Task: estimate the ML-r2SCAN+rVV10 result for GeCl2F10 (P21/c) (remark: without LO-TO splitting).
Answer: ω_max(Γ) 790 cm^-1

Q: What does ML-r2SCAN give for B17Co5Fe63Y15 amorphous alloy (remark: a learned potential made the glass)?
A: The formation energy is 0.0 eV/atom.

Task: estimate the ML-r2SCAN result for Bi10Mo3O24 (Pm).
Answer: total (electronic + ionic) dielectric constant 31

Q: What does ML-r2SCAN give for V3Mo2Au (P4/mmm)?
A: The K_0 is 196 GPa.

Q: What does ML-r2SCAN give for amorphous Si90H10 at 2.952 g/cm³ (remark: a learned potential made the glass)?
A: The static dielectric constant is 19.

Q: What does ML-r2SCAN with HSE06 band edges give for Pm on the Y site (PmY) in cubic KY3F10 (in the growth that favours it most) (remark: further charges may be stable)?
A: The formation energy for E_F in the middle of the band gap is -0.1 eV.

Q: What does ML-r2SCAN give for TlPbSe2 (R-3m)?
A: The mean linear CTE at 300 K is 22 ppm/°C.

Q: What does ML-r2SCAN+rVV10 with HSE06 band edges give for the Li2Se(111)/Si(110) interface, coincidence cell 3?
A: The valence band offset (Li2Se relative to Si) is -0.8 eV.

Task: estimate the ML-r2SCAN+rVV10 result for Fm-3m MgO(100) on P42/mnm SnO2(110), fit 3 (remark: this method failed a lab check).
Answer: interfacial work of separation 0.9 J/m²

Task: estimate the ML-RPBE result for the (001) Cu2CdSnSe4 surface (I-42m).
Answer: RPBE adsorption energy of OH 1.4 eV

Task: estimate the ML-r2SCAN+rVV10 with HSE06 band edges result for the cubic La2O3(110)/BAs(110) interface.
Answer: valence band offset (La2O3 relative to BAs) -1.7 eV

Task: estimate the ML-r2SCAN+rVV10 result for amorphous Co59Y24Zr17 oxide (remark: a learned potential made the glass).
Answer: Young's modulus (Y) 111 GPa